Calculated results with some random noise added

At the approximate HSE06 level, the nearest-neighbour configuration of the La vacancy and the H interstitial in rhombohedral LaAlO3 (remark: the host may rearrange around v_La–H_i(0)) shows a binding energy in the neutral charge state of 6.23 eV. At the approximate HSE06 level, the Hf_Ge-N_O pair in hexagonal GeO2 shows a ε(0/-1) referenced to the valence band edge of 3.38 eV. At the approximate HSE06 level, a missing indium atom in bixbyite In2O3 shows a transition level for 0/-3 relative to the VBM of 1.95 eV. According to approximate HSE06, the Li_Zn-V_Zn complex in zinc-blende ZnSe (remark: Li_Zn–v_Zn can rearrange into a lower defect) has a binding energy of the -1 complex of 0.56 eV. At the approximate HSE06 level, aluminum substituting for silicon paired with substitutional titanium on the hafnium sublattice in HfSiO4 in I41/amd shows a binding energy for Al_Si(-1) + Ti_Hf(-1) → Al_Si–Ti_Hf(-2) of -0.38 eV. At the approximate HSE06 level, one Si atom in place of a host Hf atom directly beside one Ta atom in place of a host Hf atom in monoclinic HfO2 (remark: some electrons of Si_Hf–Ta_Hf(-2) may be the host's own; some electrons of Si_Hf–Ta_Hf(-3) may be the host's own) shows a E(-2/-3) − E_VBM of 4.99 eV. According to approximate HSE06, B on the C site next to Be in place of one Si atom in 4H-SiC in P63mc (remark: B_C–Be_Si can rearrange into a lower defect) has a position of the -1/-2 level above the VBM of 2.05 eV. At the approximate HSE06 level, the C_B-Si_B pair in bulk hexagonal BN shows a pair binding energy at total charge +1 of -0.23 eV. At the approximate r²SCAN level, interstitial vanadium diffusion in gallium arsenide (+2 charge state, unpaired electrons: 3) shows a 3D migration barrier of 1.63 eV. According to approximate r2SCAN, the interstitial La atom with charge +3 in wurtzite ZnO (remark: In r2SCAN a form with the displaced host atom further from the guest, or the host further rearranged, lies up to 0.5 eV below the lowest compact form) has a migration energy (in all three dimensions) of 1.19 eV. According to approximate HSE06, a complex of a Cl atom occupying a Te site and a V_Te vacancy in zinc-blende CdTe in F-43m (remark: the host may rearrange around Cl_Te–v_Te(+1)) has a binding energy for Cl_Te(+1) + v_Te(0) → Cl_Te–v_Te(+1) of 0.54 eV. According to approximate HSE06, the N_Si-Se_Si complex in silicon has an equilibrium binding energy at the conduction band's bottom of 2.13 eV. At the approximate HSE06 level, a complex of Ta at a site normally held by Mo and the Mo monovacancy at nearest-neighbour separation in bulk 2H-MoS2 shows an energy released by the reaction Ta_Mo(-1) + v_Mo(-1) → Ta_Mo–v_Mo(-2) of -0.9 eV. According to approximate r2SCAN, B_i [+1] in wurtzite GaN has an energy barrier for diffusion (excluding formation) (within the (0 0 1) plane) of 1.5 eV. According to approximate HSE06, the Ge_Zr-O_i complex in monoclinic ZrO2 has a 0/-2 charge-state transition energy above the VBM of 3.2 eV. According to approximate HSE06, a vacant arsenic site beside silicon on the arsenic site in cubic BAs in F-43m (remark: Si_As–v_As(+1) can rearrange into a lower defect; Si_As–v_As(0) can rearrange into a lower defect; at or just beyond a band edge in HSE06) has an energy of the +1/0 transition above the valence band top of 0.42 eV. At the approximate HSE06 level, C on O's site next to C on O's site in quartz (SiO2) in P3221 shows a binding energy evaluated at mid-gap of 4.76 eV. At the approximate HSE06 level, a complex of Si replacing an Al atom and the Al vacancy in B3 AlAs (remark: Si_Al–v_Al can rearrange into a lower defect; v_Al can rearrange into a lower defect) shows an association energy for Si_Al(+1) + v_Al(-2) → Si_Al–v_Al(-1) of 0.66 eV. At the approximate HSE06 level, Mg occupying one Hf site with a single Sr atom replacing Hf as its nearest neighbour in HfZrO4 in Pc (an ordered alloy) (remark: the host may rearrange around Mg_Hf–Sr_Hf(+2); the host may rearrange around Mg_Hf(+1); a lower state of Mg_Hf(+1) may be missing; the host may rearrange around Sr_Hf(+1)) shows a binding energy of the +2 complex of 1.34 eV. At the approximate HSE06 level, Be occupying one Ga site with the Zn_Ga substitutional defect as its nearest neighbour in β-Ga2O3 (remark: the host may rearrange around Be_Ga–Zn_Ga(+1)) shows a location of ε(+1/0) above the valence band edge of 0.92 eV. According to approximate HSE06, N on O's site next to a vacancy of O in zircon, ZrSiO4 has an energy lowering upon pairing, N_O(0) + v_O(+2) → N_O–v_O(+2) of 0.69 eV. According to approximate HSE06, a complex of Hf on the Si site and a Hf atom occupying a Si site in beta-Si3N4 in P63/m has a position of the -1/-2 level above the VBM of 4.62 eV. According to approximate r2SCAN, interstitial Ge atoms in charge state 0 in bulk 2H-WS2 (remark: r2SCAN's barrier changed by -0.12 eV from the smaller supercell to the larger, so it may not be converged in the cell's size) has a migration barrier (within the (0 0 1) plane) of 1.03 eV. At the approximate HSE06 level, the H interstitial with the Zr-on-Al substitution as its nearest neighbour in wurtzite AlN in P63mc shows a ε(+2/0) above the valence band maximum of 2.91 eV. According to approximate HSE06, the Al_Ti-Sc_Ti pair in tetragonal SrTiO3 in I4/mcm (remark: sensitive to the host's soft mode; the perfect host can distort, which the reference lacks; the host may rearrange around Al_Ti–Sc_Ti(0)) has a fixed-charge binding energy for Al_Ti(+1) + Sc_Ti(-1) → Al_Ti–Sc_Ti(0) of 0.55 eV. At the approximate r2SCAN level, diffusing Si interstitials carrying total charge +2 in GaSb in F-43m (zinc-blende) shows an activation energy for migration (in all three dimensions) of 1.55 eV. At the approximate HSE06 level, the +1 state of Co atom at an interstitial site in ZnTe in F-43m (zinc-blende, unpaired electrons: 2) (remark: The search reached its limit of time before it had tried every likely hop, so a lower path is likelier than usual) shows a diffusion barrier (in all three dimensions) of 0.38 eV. According to approximate HSE06, N at a site normally held by P next to N at a site normally held by P in zinc-blende InP in F-43m has an energy lowering upon pairing, N_P(0) + N_P(0) → N_P–N_P(0) of 0.02 eV. According to approximate HSE06, Li on Zn's site next to interstitial F in crystalline InGaZnO4, with Ga and Zn ordered in rows (remark: Li_Zn–F_i can rearrange into a lower defect; F_i can rearrange into a lower defect) has an energy lowering upon pairing, Li_Zn(-1) + F_i(-1) → Li_Zn–F_i(-2) of -0.3 eV. At the approximate HSE06 level, As on the C sublattice and the S_C substitutional defect side by side in diamond (remark: As_C–S_C(+3) may not be converged) shows a binding energy with the Fermi level at the valence band's top of -3.68 eV. According to approximate HSE06, the N-on-O substitution in the first coordination shell of the Ca_Y substitutional defect in cubic Y2O3 has a fixed-charge binding energy for Ca_Y(-1) + N_O(-1) → Ca_Y–N_O(-2) of -0.63 eV. At the approximate HSE06 level, the 1NN complex of substitutional F on the O site with the Zr_Sc substitutional defect in C-type Sc2O3 shows a binding energy (positive if they attract) (F_O(+1) + Zr_Sc(-1) → F_O–Zr_Sc(0)) of 0.49 eV.